## CaIn on amorphous HfO2 with 7 O/nm² between them
ML-DFT-r2SCAN results
remark: a learned potential made the glass; this method failed a lab check
eWF: 3.7 eV